Approximate values: calculated results with some random noise added.

For the B-C pair (B_{Si}–C_{O}) in quartz (silicon(IV) oxide) (P3221, No. 154), the association energy (positive means attraction) for neutral pair from neutral constituents at the approximate HSE06 level of theory is 3.98 eV.
In the approximate r²SCAN description of vacancy-mediated Ti diffusion on the Sn sublattice in rutile tin(IV) oxide (P42/mnm, No. 136, charge state -4), the highest TS energy among impurity hops is 2.51 eV.
Approximate r2SCAN+rVV10 | P63/mmc Er(0001) on R32 Ni3Se2(10-11) | interfacial work of separation | about 3.1 J m⁻²
Entry for Co interstitial migration in bixbyite scandium sesquioxide (Ia-3, No. 206, charge state +1, unpaired electrons: 2): approximate HSE06 migration barrier for 3D percolation = 1.5 eV.
Density functional theory with approximate r2SCAN+rVV10 with HSE06 band edges puts the n-type Schottky barrier for the K2NiF4-structured Sr2TiO4 (001)–Os (0001) interface (remark: the interface didn't stay intact) at 1.9 eV.
Approximate r²SCAN | Mg migration by the vacancy mechanism in Ti (P63/mmc, hcp, on Ti's site, paired with a vacancy of Ti) | solute-vacancy binding energy (positive = attractive) | 0.11 eV
For amorphous SiZnO3 on 4H-SiC (remark: a learned potential made the glass; this method failed a lab check: barrier for electrons), the conduction-band offset ΔE_c (SiZnO3 relative to 4H-SiC) at the approximate r2SCAN with hybrid band edges level of theory is about 0.3 eV.
With approximate HSE06+SOC, the conduction band step from In0.9375Al0.0625P to In0.3125Al0.6875As0.875P0.125 for In0.9375Al0.0625P/In0.3125Al0.6875As0.875P0.125 on In0.8125Al0.1875P(001) is 0.5 eV.
The unrelaxed separation energy per unit area that approximate r2SCAN+rVV10 assigns to the Pt (100)/ML MoTe2 junction is about 1.81 J m⁻².
In this work, the ΔG_seg at grain boundaries for the Cu(Al) alloy at 850 K at the approximate r²SCAN level is -0.04 eV.
At the approximate HSE06 level, the E(dopant in Al0.25Ga0.75As) − E(dopant in GaAs) for Fe in place of Al or Ga at the interface of Al0.25Ga0.75As on GaAs(001) (1.56×10¹⁴ per cm²) is 0.06 eV.
The short answer is that the approximate r2SCAN with HSE06 band edges n-type Schottky barrier for the Re/AlN (0001) contact (remark: this method failed its lab check) is 3.0 eV.
Turning to the Mg-S pair (Mg_{Ga}–S_{N}) in GaN (gallium mononitride), the approximate HSE06 association energy (positive means attraction) for neutral pair from neutral constituents amounts to about 3.55 eV.
